Within ML-r²SCAN+U and HSE06, strontium molybdenum oxide (Sr3MoO6) in R-3, #148 is found to have a total infrared intensity of 10027 km/mol. Within ML-r²SCAN+U and HSE06, calcium tantalum oxide (Ca2Ta2O7) in Cmc21, #36 is found to have a total infrared intensity of 14283 km/mol. Within ML-r²SCAN+rVV10 and r²SCAN, InP4Si2SnSr3 in P21/c, #14 is found to have a total infrared intensity of 4846 km/mol. chromium manganese aluminum sulfide (Cr3MnAlS7) in P63, #173 was studied in ML-r²SCAN and HSE06, where its total infrared intensity equals 4844 km/mol. Within ML-r²SCAN, AlN6P3 in Ia-3, #206 is found to have a total infrared intensity of 16364 km/mol. MnTe6Br3 in R-3c was studied in ML-r²SCAN+rVV10 and r²SCAN, where its total infrared intensity equals 2236 km/mol. Within ML-r²SCAN, barium molybdenum oxide (BaMoO4) in P21212, #18 is found to have a total infrared intensity of 3511 km/mol. Ca2OS in Pmmn, #59 was studied in ML-r²SCAN, where its total infrared intensity equals 2414 km/mol. Within ML-r²SCAN+rVV10 and r²SCAN, As2BaCa2OSr in P21/c, #14 is found to have a total infrared intensity of 3532 km/mol. Within ML-r²SCAN+U and PBEsol+U, indium gallium oxide (In3GaO6) in R-3, #148 is found to have a total infrared intensity of 6702 km/mol. Within ML-r²SCAN, strontium erbium phosphide (Sr3Er2P4) in C2/c, #15 is found to have a total infrared intensity of 4951 km/mol. cesium lead fluoride (Cs2PbF6) in Fm-3m, #225 was studied in ML-r²SCAN, where its total infrared intensity equals 1186 km/mol. Rb24Sc8Se3Te21 in P21, #4 was studied in ML-r²SCAN and HSE06, where its total infrared intensity equals 3435 km/mol. Within ML-r²SCAN, barium gallium fluoride (BaGaF5) in P212121, #19 is found to have a total infrared intensity of 1541 km/mol. BiSbTe3 in P21/m was studied in ML-r²SCAN+rVV10 and r²SCAN, where its total infrared intensity equals 2429 km/mol. yttrium silver zinc phosphide (YAgZnP2) in P3m1, #156 was studied in ML-r²SCAN, where its total infrared intensity equals 3070 km/mol.